Si(001)/V2AlC interface by ML-r2SCAN with HSE06 band edges (remark: this method failed a lab check) => electron barrier height 0.41 eV
ScSi on H-terminated diamond(110) by ML-r2SCAN with HSE06 band edges (remark: this method failed a lab check) => electron barrier height 4.62 eV
GaN(10-10)/LaCu2 interface by ML-r2SCAN with HSE06 band edges (remark: this method failed a lab check) => electron barrier height 1.04 eV
N-terminated diamond(110)/Sn interface by ML-r2SCAN with HSE06 band edges (remark: this method failed a lab check) => electron barrier height 2.42 eV
PtCoO2 on 4H-SiC(0001) by ML-r2SCAN with HSE06 band edges (remark: this method failed a lab check) => electron barrier height 1.83 eV
V2Ga5 on Ge(111) by ML-r2SCAN with HSE06 band edges (remark: this method failed a lab check) => electron barrier height 0.67 eV
Nb2AlC on H-terminated diamond(001) by ML-r2SCAN with HSE06 band edges (remark: this method failed a lab check) => electron barrier height 4.90 eV
AlGaN2(0001)/ZrB12 interface by ML-r2SCAN with HSE06 band edges (remark: this method failed a lab check) => electron barrier height 1.88 eV
4H-SiC(0001)/TaMoN interface by ML-r2SCAN with HSE06 band edges (remark: this method failed a lab check) => electron barrier height 1.16 eV
InP(001)/PtSn interface by ML-r2SCAN with HSE06 band edges (remark: this method failed a lab check) => electron barrier height 0.43 eV
O-terminated diamond(111)/NbAl3 interface by ML-r2SCAN with HSE06 band edges (remark: this method failed a lab check) => electron barrier height 3.05 eV
GaN(10-10)/V2AlC interface by ML-r2SCAN with HSE06 band edges (remark: this method failed a lab check) => electron barrier height 0.73 eV
O-terminated diamond(110)/Re2P interface by ML-r2SCAN with HSE06 band edges (remark: this method failed a lab check) => electron barrier height 3.50 eV
ErBi on c-BN(001) by ML-r2SCAN with HSE06 band edges (remark: this method failed a lab check; 4f levels left out) => electron barrier height 3.42 eV
SiGe(001)/TiGa3 interface by ML-r2SCAN with HSE06 band edges (remark: this method failed a lab check) => electron barrier height 0.57 eV
SiGe(001)/Mo3Si interface by ML-r2SCAN with HSE06 band edges (remark: this method failed a lab check) => electron barrier height 0.67 eV
CdTe(001)/Mo3Os interface by ML-r2SCAN with HSE06 band edges (remark: this method failed a lab check) => electron barrier height 0.56 eV
Hf2Pd on AlGaAs2(110) by ML-r2SCAN with HSE06 band edges (remark: this method failed a lab check) => electron barrier height 0.69 eV
Si(110)/CuAl interface by ML-r2SCAN with HSE06 band edges (remark: this method failed a lab check) => electron barrier height 0.59 eV
Si(111)/Y2C interface, with Au segregation by ML-r2SCAN with HSE06 band edges (remark: this method failed a lab check) => electron barrier height 0.34 eV
InP(001)/TiCu2Al interface by ML-r2SCAN with HSE06 band edges (remark: this method failed a lab check) => electron barrier height 0.21 eV
BeTe(110)/Mo5Si3 interface by ML-r2SCAN with HSE06 band edges (remark: this method failed a lab check) => electron barrier height 1.68 eV
ScAs on CdZnTe2(110) by ML-r2SCAN with HSE06 band edges (remark: this method failed a lab check) => electron barrier height 0.59 eV
diamond(111)/Hf2Ni interface by ML-r2SCAN with HSE06 band edges (remark: this method failed a lab check) => electron barrier height 4.14 eV
ZnO(000-1)/PtSn interface by ML-r2SCAN with HSE06 band edges (remark: this method failed a lab check) => electron barrier height 0.37 eV
AlP(110)/ZrZn2 interface by ML-r2SCAN with HSE06 band edges (remark: this method failed a lab check) => electron barrier height 0.55 eV
β-Ga2O3(001)/HfMo2 interface by ML-r2SCAN with HSE06 band edges (remark: this method failed a lab check) => electron barrier height 0.08 eV
AlGaN2(10-10)/Ni2In3 interface by ML-r2SCAN with HSE06 band edges (remark: this method failed a lab check) => electron barrier height 2.13 eV
ZrB12 on β-Ga2O3(001) by ML-r2SCAN with HSE06 band edges (remark: this method failed a lab check) => electron barrier height 0.14 eV
3C-SiC(001)/YCu2 interface by ML-r2SCAN with HSE06 band edges (remark: this method failed a lab check) => electron barrier height 0.48 eV
AlGaAs2(110)/Nb3Rh interface by ML-r2SCAN with HSE06 band edges (remark: this method failed a lab check) => electron barrier height 0.76 eV
ZnS(001)/Au2Bi interface by ML-r2SCAN with HSE06 band edges (remark: this method failed a lab check) => electron barrier height 1.66 eV